Output of a DFT surrogate for possibly hypothetical materials.

ML-r²SCAN+rVV10 predicts that NaCl (110) (rock salt structure) covered by Rh (111) (remark: this method failed a lab check) has a contact angle (CA) of 138 °.

ML-r²SCAN+rVV10 predicts that Na(110) on TiC(110) (rock salt structure) (remark: this method failed a lab check) has a contact angle (CA) of 0 °.

ML-r²SCAN+rVV10 predicts that LiYF4 (112) (scheelite structure) covered by Ru (0001) (remark: this method failed a lab check) has a contact angle (CA) of 144 °.

ML-r²SCAN+rVV10 gives Ni2Si (100) (Co2Si structure) covered by Pd (001) (remark: this method failed a lab check) a contact angle (CA) of 33 °.

ML-r²SCAN+rVV10 gives TiO2 (101) (rutile structure) covered by Pd (001) (remark: this method failed a lab check) a contact angle (CA) of 111 °.

ML-r²SCAN+rVV10 gives V2C (110) (ζ-Fe2N structure) covered by Ag (111) (remark: this method failed a lab check) a contact angle (CA) of 3 °.

ML-r²SCAN+rVV10 gives LiYF4 (112) (scheelite structure) covered by Pb (111) (remark: this method failed a lab check) a contact angle (CA) of 115 °.

ML-r²SCAN+rVV10 gives LaScO3 (100) (orthorhombic perovskite structure) covered by Ce (111) (remark: this method failed a lab check) a contact angle (CA) of 79 °.

ML-r²SCAN+rVV10 predicts that Tl(0001) on OsO2(110) (rutile structure) (remark: this method failed a lab check) has a contact angle (CA) of 1 °.

ML-r²SCAN+rVV10 gives BaO-ended BaTiO3 (001) (cubic perovskite structure) covered by Cu (111) (remark: this method failed a lab check) a contact angle (CA) of 131 °.

ML-r²SCAN+rVV10 predicts that Sb(0001) on SnO2-ended BaSnO3(001) (cubic perovskite structure) (remark: this method failed a lab check) has a contact angle (CA) of 2 °.

ML-r²SCAN+rVV10 gives Mg-ended KMgF3 (001) (cubic perovskite structure) covered by Ga (010) (remark: this method failed a lab check) a contact angle (CA) of 140 °.